All results below come from a machine-learned surrogate that estimates what the named method would give; none is a calculation or measurement. Some random noise has been added.

Evaluating the pair binding energy for neutral pair from neutral constituents (isolated defects minus complex) for a Si atom occupying an O lattice site neighboring a Sn atom occupying a Ti lattice site in anatase (O₂Ti) with ML-estimated DFT-HSE06 gives -0.4 eV.
In ML-estimated DFT-r2SCAN, the solute segregation energy (energy with the dopant at its preferred interface site less that with it in the semiconductor) associated with one tellurium atom in place of a host Si atom placed at the TiIr3-on-Si(001) interface (remark: an idealized interface) is -1.8 eV.
Applied to gallium at a site normally held by Si located at the SiGe(001)/Sc5Si3 (Mn5Si3 type) boundary (remark: an idealized interface), ML-estimated DFT-r2SCAN gives the bulk-to-interface transfer energy (dopant energy at the best interface site minus that in the semiconductor) as -0.9 eV.
The binding energy of the complex for neutral defects (> 0 is attractive) for the Ta-Zn pair (Taᵢ–Znᵢ) in zinc-blende Si₀.₅Ge₀.₅ (F4̄3m, #216, chemically ordered alloy), according to ML-estimated DFT-HSE06, is 1.13 eV.
For Al on Zr's site next to Cu on Zr's site in monoclinic ZrO2 (P21/c), the association energy (positive = bound) for neutral defects at the ML-estimated DFT-HSE06 level of theory is 0.0 eV.
For H on As's site next to Ti on B's site in cubic BAs (F-43m), the ML-estimated DFT-HSE06 association energy for neutral pair from neutral constituents (energy released on pairing) is 3.9 eV.
Modelling an interstitial ruthenium atom at the buried interface of ScTaO4-covered Si(001) (remark: an idealized interface; a learned potential made the glass) with ML-estimated DFT-r2SCAN, one finds that the dopant segregation energy (best interface site relative to the semiconductor interior, negative if the interface is preferred) is 0.04 eV.
Based on ML-estimated DFT-HSE06, the binding energy (positive if they attract) (between neutral defects) for a vacancy of O next to interstitial Cr in HfZrO4 (Pc, an ordered alloy) is estimated at about 1.20 eV.
Within the ML-estimated DFT-r2SCAN approximation, the best-site segregation energy for bismuth on the Ge sublattice located at the Ge(001)/PdCu (relaxed from COD 9008813) boundary (remark: an idealized interface) takes the value -1.39 eV.
